Surrogate-model predictions

Q: What does estimated r2SCAN+rVV10 give for R3̄m RbHoO₂ (0001) deposited on I4̄2d AgInSe₂ (101)?
A: The work of separation W_sep is 0.39 J m⁻².

Q: What does estimated r2SCAN+rVV10 give for Cmcm HfTe₅ (010) deposited on Cmc2₁ Cs₂Se₃ (110) (remark: this method failed a lab check: work of separation)?
A: The work of separation W_sep is 0.25 J m⁻².

Q: What does estimated r2SCAN+rVV10 give for R-3m As(0001) on Cmcm AgCuS(001) (remark: this method failed a lab check: work of separation)?
A: The work of separation W_sep is 0.74 J m⁻².

Q: What does estimated r2SCAN+rVV10 give for P4₂/mnm TiO₂ (100) deposited on R3̄m Bi₂Te₃ (0001)?
A: The work of separation W_sep is 0.19 J m⁻².

Q: What does estimated r2SCAN+rVV10 give for Pm3̄m LaMg (100) deposited on I4̄2d ZnSnP₂ (100) (remark: this method failed a lab check: work of separation)?
A: The work of separation W_sep is 2.97 J m⁻².

Task: estimate the estimated r2SCAN+rVV10 result for I4/mcm TiSb₂ (101) deposited on Pbam Ru₅Si₃ (010).
Answer: work of separation W_sep 2.85 J m⁻²

Q: What does estimated r2SCAN+rVV10 give for Pmn2₁ TaIrTe₄ (001) deposited on P6₃/mmc Be (101̄1)?
A: The work of separation W_sep is 0.4 J m⁻².

Task: estimate the estimated r2SCAN+rVV10 result for P3̄m1 Sb₂Te (0001) deposited on P4/mmm PdHg (101).
Answer: work of separation W_sep 1 J m⁻²

Task: estimate the estimated r2SCAN+rVV10 result for P63/mmc NiSb(10-11) on Immm Na2PtO2(011) (remark: this method failed a lab check: work of separation).
Answer: work of separation W_sep 0.94 J m⁻²

Task: estimate the estimated r2SCAN+rVV10 result for Cmcm NiB(010) on Fd-3m Fe3O4(100).
Answer: work of separation W_sep 2.28 J m⁻²

Task: estimate the estimated r2SCAN+rVV10 result for P4₂/mnm CoF₂ (110) deposited on P4₂/mnm MnF₂ (110).
Answer: work of separation W_sep 1.49 J m⁻²

Task: estimate the estimated r2SCAN+rVV10 result for Fdd2 Y₃Ge₅ (010) deposited on Im3̄m V (100).
Answer: work of separation W_sep 2.91 J m⁻²

Task: estimate the estimated r2SCAN+rVV10 result for the KTaO₃ (110)–Al (111) interface (remark: this method failed a lab check: a work of adhesion's change between two substrates).
Answer: work of separation W_sep 1.06 J m⁻²

Q: What does estimated r2SCAN+rVV10 give for Pm3̄m TiIr₃ (100) deposited on Fd3̄m C (100) (remark: this method failed a lab check: work of separation)?
A: The work of separation W_sep is 6.08 J m⁻².

Task: estimate the estimated r2SCAN+rVV10 result for P63/mmc La(0001) on Pm-3m LaSn3(111).
Answer: work of separation W_sep 1.92 J m⁻²

Task: estimate the estimated r2SCAN+rVV10 result for Pm3̄m ScPd₃ (111) deposited on Fm3̄m NaCl (100) (remark: this method failed a lab check: work of separation).
Answer: work of separation W_sep 0.59 J m⁻²